Estimates, from a fitted model

ML-estimated enthalpy of formation from the elements (UCr2S6): -1.0 eV/atom